Estimates, from a fitted model

Columns: ML-estimated χ [eV]; ML-estimated shear modulus [gigapascals]; ML-estimated highest phonon frequency [THz]
Tl3Cs6SbBr18: 4.6 5.7 6.2
VI: 3.4 15 7.2
MoScN3: 3.6 63 27
SnH5CN2O3: 2.8 12 110
OAu: 6.0 22 18
Zn5MgTe6: 3.5 21 8.2
orthorhombic AlCBr3N2O5 (Amm2): 3.7 6.7 68
Ho3TbH12: 3.2 55 47
Se0.84P0.16: 3.9 8 14
Na6Be2Cu4Sn4Se15: 3.9 14 14
Zn1.87Sn0.13N2 (P63mc): 3.9 66 22
Li0.9Ag0.1Cl: 1.6 15 8.3
Rb0.3K0.7Cl: 0.51 9 4.7
Rb2AlInAgSb3: 2.5 14 9.1
NP: 3.5 59 29
OH6NSnCl3: 2.8 7.8 79
LiEu2I3N2O: 3.9 16 26
Hg2H6P6IN9 (Pnma): 2.7 17 75
BaSiAg2Se4: 3.8 16 12
Li0.29Zn0.71C1.5Ga0.5N3: 2.4 22 64
CH5N2PdCl3: 3.8 6.7 100
Na2CoCl4: 3.3 11 9.3